formula & method & remark & electron barrier [eV] \\
\hline
MoSi2N4 monolayer/TiC (100) interface & ML-r2SCAN+rVV10 with HSE06 band edges & this method failed a lab check & 0.77 \\
GaS monolayer/Ti (10-11) interface & ML-r2SCAN+rVV10 with HSE06 band edges & this method failed a lab check & 1.70 \\
h-BN monolayer/Ni (110) interface & ML-r2SCAN+rVV10 with HSE06 band edges & this method failed a lab check & 2.03 \\
monolayer PtSe2 on TiN(110) & ML-r2SCAN+rVV10 with HSE06 band edges & this method failed a lab check & 0.80 \\
GeS monolayer/MoSi2 (110) interface & ML-r2SCAN+rVV10 with HSE06 band edges & this method failed a lab check & 0.89 \\
monolayer PtSe2 on Zr(0001) & ML-r2SCAN+rVV10 with HSE06 band edges & this method failed a lab check & 1.33 \\
monolayer BiOCl on ZrSiSe & ML-r2SCAN+rVV10 with HSE06 band edges & this method failed a lab check & 0.22 \\
h-BN monolayer/CoSi2 (111) interface & ML-r2SCAN+rVV10 with HSE06 band edges & this method failed a lab check & 3.82 \\